Output of a DFT surrogate for known or invented materials.

A dilute Y impurity in fcc rhodium was studied in ML-DFT (r2SCAN), where its ΔH_sol (elemental solute reference) equals -1.1 eV.